Formula  Space group  Case  Method  Remark  (+1/0) charge transition level above the VBM [eV]
Rb18AlIn11Sb2As16  I41/a  antimony-on-aluminum antisite  ML-DFT-HSE06  further charges may be stable  0.52